Approximate values from a learned model for possibly hypothetical materials.

## film of C2/c YNbO4(22-1) on Pcca BiGaO3(010)
ML-r2SCAN+rVV10 with HSE06 band edges results
hole barrier from the film into the substrate: -1.95 eV

## film of Pna21 ZnGeN2(010) on Fm-3m NaBr(100)
ML-r2SCAN+rVV10 with HSE06 band edges results
hole barrier from the film into the substrate: 1.18 eV

## P63mc ZnO(11-20) on P-4m2 InGaP2(112) [zincblende (110)]
ML-r2SCAN+rVV10 with HSE06 band edges results
hole barrier from the film into the substrate: -1.71 eV

## film of P6322 SrTa4O11(10-12) on R-3m NaLuS2(10-14), lattice match 2
ML-r2SCAN+rVV10 with HSE06 band edges results
hole barrier from the film into the substrate: -2.11 eV

## Pnna BiTaO4(010) on Pm-3m KHgF3(100)
ML-r2SCAN+rVV10 with HSE06 band edges results
hole barrier from the film into the substrate: -0.20 eV

## film of P4/nmm WO3(001) on P21/m Zn3Mo2O9(001)
ML-r2SCAN+rVV10 with HSE06 band edges results
hole barrier from the film into the substrate: -1.03 eV

## film of R-3 ScCl3(0001) on R-3 SbI3(0001), lattice match 2
ML-r2SCAN+rVV10 with HSE06 band edges results
hole barrier from the film into the substrate: -2.72 eV

## F-43m InSb(100) on Fd-3m Ge(100)
ML-r2SCAN+rVV10 with HSE06 band edges results
hole barrier from the film into the substrate: -0.24 eV

## film of P63mc CdSe(11-20) on C2/c SrGeO3(100)
ML-r2SCAN+rVV10 with HSE06 band edges results
hole barrier from the film into the substrate: 2.05 eV

## film of Fddd Sc2Te3(001) on F-43m BP(110)
ML-r2SCAN+rVV10 with HSE06 band edges results
hole barrier from the film into the substrate: 0.65 eV

## film of Pmc21 AlGaN2(110) [wurtzite (10-10)] on P63/mmc MoSe2(0001)
ML-r2SCAN+rVV10 with HSE06 band edges results
hole barrier from the film into the substrate: -1.19 eV

## film of C2/m MgV2O6(001) on P-3m1 SrMg2As2(10-11)
ML-r2SCAN+rVV10 with HSE06 band edges results
hole barrier from the film into the substrate: -3.42 eV

## film of R3m GeTe(11-20) on P4/nmm BiOI(001)
ML-r2SCAN+rVV10 with HSE06 band edges results
hole barrier from the film into the substrate: 2.21 eV

## Fm-3m NaBr(100) on F-43m AlP(110), fit 2
ML-r2SCAN+rVV10 with HSE06 band edges results
hole barrier from the film into the substrate: -1.84 eV

## film of R-3 ZnPdF6(01-12) on P21/c Sr2B2O5(101), lattice match 3
ML-r2SCAN+rVV10 with HSE06 band edges results
hole barrier from the film into the substrate: -2.55 eV

## film of Pnma LaInO3(001) on Fd-3m C(110)
ML-r2SCAN+rVV10 with HSE06 band edges results
hole barrier from the film into the substrate: -1.67 eV

## F-43m InP(110) on I-4 Cu2ZnSnS4(100)
ML-r2SCAN+rVV10 with HSE06 band edges results
hole barrier from the film into the substrate: -0.13 eV

## film of Pnna GeAsSe(001) on P42/mbc SeO2(100)
ML-r2SCAN+rVV10 with HSE06 band edges results
hole barrier from the film into the substrate: 3.13 eV

## Pm-3m SrZrO3(100) on I41/a BaMoO4(001)
ML-r2SCAN+rVV10 with HSE06 band edges results
hole barrier from the film into the substrate: 1.88 eV

## film of C2/m MgV2O6(10-1) on R-3m Sb2Te3(0001)
ML-r2SCAN+rVV10 with HSE06 band edges results
hole barrier from the film into the substrate: -3.57 eV

## film of P3121 BaZnO2(0001) on R-3 La4Ti3O12(0001)
ML-r2SCAN+rVV10 with HSE06 band edges results
hole barrier from the film into the substrate: 0.60 eV

## Pnma NdGaO3(001) on I-42d CuAlTe2(001)
ML-r2SCAN+rVV10 with HSE06 band edges results
remark: 4f levels left out
hole barrier from the film into the substrate: -2.74 eV

## Cmc21 BaZnF4(010) on P4/nmm NdSF(001)
ML-r2SCAN+rVV10 with HSE06 band edges results
remark: 4f levels left out
hole barrier from the film into the substrate: -3.28 eV

## film of Fm-3m SrSe(100) on R3m ZrCl2(0001)
ML-r2SCAN+rVV10 with HSE06 band edges results
hole barrier from the film into the substrate: -0.36 eV

## film of F-43m GaSb(110) on Ibam SiSe2(010)
ML-r2SCAN+rVV10 with HSE06 band edges results
hole barrier from the film into the substrate: 1.78 eV

## film of P-3m1 Ac2O3(0001) on Fm-3m MnS(100)
ML-r2SCAN+rVV10 with HSE06 band edges results
hole barrier from the film into the substrate: -1.91 eV

## R3m MoS2(0001) on Cmcm InPO4(001), fit 3
ML-r2SCAN+rVV10 with HSE06 band edges results
hole barrier from the film into the substrate: 0.53 eV

## film of I-42m Cu2CdSnS4(001) on Fd-3m Si(110)
ML-r2SCAN+rVV10 with HSE06 band edges results
hole barrier from the film into the substrate: 0.01 eV

## P21/m HfSe3(10-1) on P63/mmc CuAlO2(10-10)
ML-r2SCAN+rVV10 with HSE06 band edges results
hole barrier from the film into the substrate: 1.22 eV

## film of I4/mmm Ba2HfS4(001) on I41/a CaWO4(001)
ML-r2SCAN+rVV10 with HSE06 band edges results
hole barrier from the film into the substrate: 2.90 eV

## film of I4/mmm BaO2(001) on Fm-3m Mg2Ge(111)
ML-r2SCAN+rVV10 with HSE06 band edges results
hole barrier from the film into the substrate: -2.71 eV

## R-3m KTbS2(10-14) on Fm-3m LiH(100)
ML-r2SCAN+rVV10 with HSE06 band edges results
remark: 4f levels left out
hole barrier from the film into the substrate: -0.14 eV